# Predictions of a model fitted to DFT (not simulated directly)

- RhCu3Al6 [P3m1], (01-12) surface: an ML model of the study of adsorption in HSE06 (starting from r2SCAN's structures) HSE06-calculated sulfur adsorption energy ΔE_S -1.7 eV
- Al2La3Si4 [C2/m], (20-1) face: ML-r²SCAN ΔE_H* (r2SCAN) -0.4 eV
- AlBaHf8NbO5Sc26 [I4mm], (001) face: an ML model of the study of adsorption in HSE06+D4 (starting from r2SCAN's structures) E_ads(H) from HSE06+D4 -0.9 eV
- Ca2MnO6Ru [P2_1/c], (211) face: ML-RPBE RPBE ΔE_ads(*O) 0.8 eV
- Pt5Si3Y [Pnma], (100) face: an ML model of the study of adsorption in HSE06 (starting from r2SCAN's structures) E_ads of NH3 (HSE06) -1.2 eV
- BiIn2Mg [P4/mmm], (111) face: ML-r²SCAN ΔE_H* (r2SCAN) 0.3 eV
- GaSi3 [Pmma], (221) face: ML-RPBE RPBE ΔE_ads(*H) -0.5 eV
- Au4Ba3Zn2 [C2/m], (100) face: ML-RPBE RPBE ΔE_ads(*O) -1.2 eV
- HfN8Sc7 [Fm-3m], (100) face: ML-RPBE DFT-RPBE COOH adsorption energy -0.8 eV
- CuPt4Zn8 [Pmm2], (010) face: ML-r²SCAN CO adsorption energy (r2SCAN) -1.1 eV
- VAs2O7 [I4/mmm], (103) surface: an ML model of the study of adsorption in HSE06 (starting from r2SCAN's structures) HSE06-calculated sulfur adsorption energy ΔE_S 0.6 eV
- CHf2Si [P6_3/mmc], (0001) face: ML-r²SCAN CH3 adsorption energy (r2SCAN) -0.8 eV
- Ti6Al4C4O7 [Cmc21], (110) surface: an ML model of the study of adsorption in HSE06+D4 (starting from r2SCAN's structures) E_ads(S) from HSE06+D4 -2.2 eV
- In5O2 [C2/c], (510) face: ML-RPBE RPBE ΔE_ads(*H) 0.1 eV
- La3Sn2Zn2 [Immm], (001) face: ML-RPBE RPBE ΔE_ads(*H) -0.2 eV
- GaNb3Zn4 [P4/mmm], (104) face: ML-RPBE RPBE ΔE_ads(*O) -1.8 eV
- Cs4I10K3 [I4/mmm], (001) face: an ML model of the study of adsorption in HSE06+D4 (starting from r2SCAN+rVV10's structures) E_ads(H) from HSE06+D4 -0.2 eV
- BMn2Pd6 [P4/mmm], (100) face: ML-r²SCAN CO adsorption energy (r2SCAN) -1.5 eV
- Co2CrPt5 [C2/m], (131) face: an ML model of the study of adsorption in HSE06+D4 (starting from r2SCAN's structures) E_ads(S) from HSE06+D4 -2.1 eV
- O6YZr5 [C2/m], (131) face: an ML model of the study of adsorption in HSE06+D4 (starting from r2SCAN's structures) E_ads(O) from HSE06+D4 -2.8 eV
- MoNi3S6 [P-1], (-213) face: ML-r²SCAN ΔE_H* (r2SCAN) -0.2 eV
- ScFe2O6 [P-31m], (2-1-14) surface: ML-RPBE RPBE ΔE_ads(*N) 1.7 eV
- TaIr2B2 [I4/mmm], (112) surface: ML-r²SCAN ΔE_Cl* (r2SCAN) -1.7 eV
- CaNiGe [Pnma], (101) surface: ML-RPBE RPBE ΔE_ads(*H) -0.5 eV